Machine-learning estimates, not calculations

P63/mmc NiSb(10-11) on Fd-3m PrPt2(100); ML-predicted r²SCAN+rVV10; work of separation 2.8 J/m²
SrAg5(11-21) grown on Ru(10-11); ML-predicted r²SCAN+rVV10; work of separation 2.8 J/m²
CuAl2(211) grown on Re(0001); ML-predicted r²SCAN+rVV10; work of separation 4.2 J/m²
Pm-3m CuAu3(100) on P42/mnm CoGa3(100); ML-predicted r²SCAN+rVV10; work of separation 2.8 J/m²
P-3m1 Co2AlSi2(0001) on F-43m GaP(111)B; ML-predicted r²SCAN+rVV10 (remark: this method failed a lab check: work of separation); work of separation 1.9 J/m²
P63/mmc Ru(10-10) on Fd-3m Ge(100); ML-predicted r²SCAN+rVV10 (remark: this method failed a lab check: work of separation); work of separation 3.6 J/m²
Pmmn Cu3Al(100) on Fm-3m Ar(110); ML-predicted r²SCAN+rVV10 (remark: this method failed a lab check: work of separation); work of separation 0.2 J/m²
Cmc21 Ag2GeS3(110) on F-43m TbNiSb(110); ML-predicted r²SCAN+rVV10; work of separation 1.6 J/m²
ThRh3(110) grown on ScB2(11-20); ML-predicted r²SCAN+rVV10; work of separation 5.1 J/m²
hexagonal Si3N4(10-10) grown on SnSb2Te4(0001); ML-predicted r²SCAN+rVV10; work of separation 0.8 J/m²
CeO2(110) grown on Pb2O3(100); ML-predicted r²SCAN+rVV10; work of separation 1.6 J/m²
Pt(110) grown on Nb5Si3(110); ML-predicted r²SCAN+rVV10; work of separation 5.5 J/m²
Au(100) grown on PrPt2(100); ML-predicted r²SCAN+rVV10; work of separation 2.9 J/m²
Sc3InN(100) grown on YPo(100); ML-predicted r²SCAN+rVV10; work of separation 1.5 J/m²
Fm-3m YH2(110) on R-3c InF3(10-14); ML-predicted r²SCAN+rVV10 (remark: this method failed a lab check: work of separation); work of separation 3.1 J/m²
TmMg(100) grown on V(110); ML-predicted r²SCAN+rVV10; work of separation 3 J/m²
P4/mmm FePt(101) on Fd-3m TiW(100) [bcc (100)]; ML-predicted r²SCAN+rVV10; work of separation 4.4 J/m²
interface between Sr(001) and HfSiO4(101); ML-predicted r²SCAN+rVV10 (remark: this method failed a lab check: a work of adhesion's change between two substrates); work of separation 1.4 J/m²
monoclinic HfO2(10-1) grown on MgAl2C2(10-11); ML-predicted r²SCAN+rVV10; work of separation 1.8 J/m²
P63/mmc Ti2InN(0001) on R-3m Ba2PCl(0001); ML-predicted r²SCAN+rVV10 (remark: this method failed a lab check: work of separation); work of separation 1 J/m²
body-centered cubic W(111) grown on Pd3S(001); ML-predicted r²SCAN+rVV10; work of separation 4.4 J/m²
V3Sb(111) grown on Pb3O4(110); ML-predicted r²SCAN+rVV10 (remark: this method failed a lab check: work of separation); work of separation 3.4 J/m²
Er(10-10) grown on Ba2SnO4(001); ML-predicted r²SCAN+rVV10 (remark: this method failed a lab check: work of separation); work of separation 1.4 J/m²
Zr(10-10) grown on TlSe(100); ML-predicted r²SCAN+rVV10 (remark: this method failed a lab check: work of separation); work of separation 2.8 J/m²